Approximate values: calculated results with some random noise added.

The approximate r2SCAN meta-GGA functional places the segregation energy E_seg from the In0.5Ga0.5P interior for As_P at the In0.5Al0.5P/In0.5Ga0.5P(001) interface (areal density 1.55 × 10¹⁴ cm⁻²) at about -0.03 eV.
The predicted interfacial segregation energy (Si bulk reference) for substitutional Sb on the Si site at the GaP/Si(001) interface (areal density 1.69 × 10¹⁴ cm⁻²), using approximate HSE06 hybrid DFT, is about 0.02 eV.
We report the approximate HSE06 hybrid DFT segregation energy E_seg from the In0.25Ga0.75As interior for S_As at the In0.25Ga0.75As/GaAs(001) interface (areal density 1.56 × 10¹⁴ cm⁻²) as 0.0 eV.
The approximate r2SCAN meta-GGA functional places the segregation energy E_seg from the Si0.75Ge0.25 interior for interstitial O at the Si0.75Ge0.25/Si(001) interface (areal density 1.69 × 10¹⁴ cm⁻²) (remark: the alloy is an ordered stand-in; a nearly equal site gives another shift) at 0.01 eV.
For substitutional Mg on Ge or Si sites at the Si0.5Ge0.5/Si(111) interface (areal density 0.65 × 10¹⁴ cm⁻²) (remark: the alloy is an ordered stand-in), the approximate r2SCAN meta-GGA interfacial segregation energy (Si bulk reference) is about -0.50 eV.
The interfacial segregation energy (Si bulk reference) for substitutional Ga on Ge or Si sites at the Si0.75Ge0.25/Si(001) interface (areal density 1.69 × 10¹⁴ cm⁻²) (remark: the alloy is an ordered stand-in), according to approximate r2SCAN meta-GGA, is -0.17 eV.
The approximate HSE06 hybrid DFT prediction for the interfacial segregation energy (Si bulk reference) of S in place of Ge or Si at the interface of Si0.5Ge0.5 on Si(001) (1.69×10¹⁴ per cm²) (remark: the alloy is an ordered stand-in) is about -0.02 eV.
For Bi_P at the In0.5Al0.5P/In0.5Ga0.5P(001) interface (areal density 1.55 × 10¹⁴ cm⁻²), we find the approximate HSE06 hybrid DFT segregation energy E_seg from the In0.5Al0.5P interior to be -0.24 eV.
Note that the approximate HSE06 hybrid DFT segregation energy E_seg from the In0.5Al0.5As interior for Bi in place of As or P at the interface of In0.5Al0.5As on InP(001) (1.43×10¹⁴ per cm²) is about -0.05 eV.
We report the approximate r2SCAN meta-GGA segregation energy E_seg from the GaAs interior for O_As at the In0.25Ga0.75As/GaAs(001) interface (areal density 1.56 × 10¹⁴ cm⁻²) as about -0.3 eV.
For substitutional Al on the Si site at the GaP/Si(001) interface (areal density 0.84 × 10¹⁴ cm⁻²), the approximate r2SCAN meta-GGA interfacial segregation energy (Si bulk reference) is -0.99 eV.
Checked the approximate HSE06 hybrid DFT segregation energy E_seg from the GaN interior for As_N at the Al0.25Ga0.75N/GaN(0001) interface (areal density 2.85 × 10¹⁴ cm⁻²) and got -0.08 eV.
